Surrogate-model predictions

| Crystal | Symmetry | System | Method | Remark | Result |
|---|---|---|---|---|---|
| beta-gallia | C2/m, monoclinic | complex of tungsten substituting for gallium and beryllium at an interstitial site | ML-estimated hybrid DFT (HSE06) | shallow levels aren't counted | transition level above valence band (+5/+4) 1.34 eV |
| monoclinic hafnium dioxide | P21/c, monoclinic | complex of fluorine substituting for oxygen and lithium at an interstitial site | ML-predicted hybrid DFT (HSE06) | shallow levels aren't counted | transition level above valence band (0/-2) 5.61 eV |
| CuAu-I ordered In0.5Ga0.5As | P-4m2, tetragonal | complex of lanthanum substituting for gallium and a vacancy on the gallium sublattice, an ordered alloy | ML-hybrid DFT (HSE06) | shallow levels aren't counted | transition level above valence band (-2/-3) 0.62 eV |
| α-aluminium oxide | - | complex of tin substituting for aluminum and copper at an interstitial site | surrogate hybrid DFT (HSE06) | shallow levels aren't counted | transition level above valence band (+3/+2) 2.14 eV |
| 2H-MoS2 | P63/mmc | Hf on Mo's site next to Ti on Mo's site | estimated hybrid DFT (HSE06) | shallow levels aren't counted | transition level above valence band (-2/-3) 1.21 eV |
| bixbyite In2O3 | Ia-3 | Mg on In's site next to interstitial Cu | ML-estimated hybrid DFT (HSE06) | shallow levels aren't counted | transition level above valence band (+2/+1) 0.7 eV |
| beta-trisilicon tetranitride | - | complex of cadmium substituting for silicon and zirconium substituting for silicon | ML-estimated hybrid DFT (HSE06) | shallow levels aren't counted | transition level above valence band (-1/-2) 1.71 eV |
| α-quartz silicon dioxide | - | complex of lutetium substituting for silicon and phosphorus substituting for oxygen | ML-predicted hybrid DFT (HSE06) | shallow levels aren't counted | transition level above valence band (-1/-2) 5.6 eV |
| 4H-SiC | P63mc | interstitial C next to interstitial Na | surrogate hybrid DFT (HSE06) | shallow levels aren't counted | transition level above valence band (+1/0) 1.76 eV |
| C-type scandium(III) oxide | - | complex of chlorine substituting for oxygen and magnesium substituting for scandium | surrogate hybrid DFT (HSE06) | shallow levels aren't counted | transition level above valence band (+2/0) 0.64 eV |
| diamond-cubic Ge | Fd-3m | In on Ge's site next to Pd on Ge's site | ML-hybrid DFT (HSE06) | shallow levels aren't counted | transition level above valence band (-1/-2) 0.75 eV |
| 2H-aluminium nitride | - | complex of lithium substituting for aluminum and a vacancy on the aluminum sublattice | ML-hybrid DFT (HSE06) | shallow levels aren't counted | transition level above valence band (-2/-3) 2.9 eV |
| wurtzite GaN | P63mc | Ag on Ga's site next to Al on Ga's site | ML-hybrid DFT (HSE06) | shallow levels aren't counted | transition level above valence band (0/-1) 0.9 eV |
| zinc-blende SiGe | F-43m | As on Si's site next to Si on Ge's site, an ordered alloy | ML-hybrid DFT (HSE06) | shallow levels aren't counted | transition level above valence band (+1/0) 0.95 eV |
| zinc-blende InP | F-43m | Li on In's site next to Se on P's site | ML-predicted hybrid DFT (HSE06) | shallow levels aren't counted | transition level above valence band (0/-1) 0.1 eV |
| monoclinic ZrO2 | P21/c | Lu on Zr's site next to interstitial Ni | estimated hybrid DFT (HSE06) | shallow levels aren't counted | transition level above valence band (+3/+2) 0.17 eV |